ML estimates for real and hypothetical materials (not calculations):

| formula | space group | functional | result |
|---|---|---|---|
| monoclinic GdNbSiN₄ | Cc | ML-r2SCAN | mh 1.79 m0 |
| monoclinic ScGeNbO₆ | C2/m | ML-r2SCAN | mh 2.80 m0 |
| CeNi(PO4)2 | P-3m1 | ML-r2SCAN+U | mh 3.21 m0 |
| orthorhombic Mg₄Mn₃O₁₀ | Pbca | ML-r2SCAN+U | mh 10.3 m0 |
| C13H9N3O | Cc | ML-r2SCAN+rVV10 | mh 7.6 m0 |
| cubic AgBi₅Se₄S₄ | F4̄3m | ML-r2SCAN+rVV10 | mh 1.61 m0 |
| C13H8Br3VO | P-1 | ML-r2SCAN+rVV10 | mh 11.4 m0 |
| triclinic C₁₀H₆Cl₂Cu₂S₃ | P1̄ | ML-r2SCAN+rVV10 | mh 5.9 m0 |
| orthorhombic CsLiHgSe₂ | Cmme | ML-r2SCAN+rVV10 | mh 1.20 m0 |
| monoclinic Hf₃In₂Mo₂O₁₅ | P2 | an ML model of a calculation of effective masses (r2SCAN on HSE06's structure, without spin-orbit coupling) | average effective mass of holes 4.6 m0 |
| rhombohedral Ag₂TcBr₆ | R3̄ | ML-r2SCAN+rVV10 | mh 2.64 m0 |
| Fr2Er6Ta2PdCl22 | C2/c | ML-r2SCAN+rVV10 | mh 8.7 m0 |
| monoclinic ordered LiAlSe₀.₅S₁.₅ | C2 | ML-r2SCAN+rVV10, averaged at 300 K | average effective mass of holes 1.39 m0 |
| tetragonal HgBe₄Te₅ | I4̄m2 | ML-HSE06 with spin-orbit coupling where it matters, averaged at 300 K, over all directions | average hole effective mass (HSE06) 0.43 m0 |
| monoclinic La₂YIr₃F₁₈ | Pm | ML-r2SCAN | mh 18.9 m0 |
| Y16CoW7O48 | P1 | ML-r2SCAN | mh 10.5 m0 |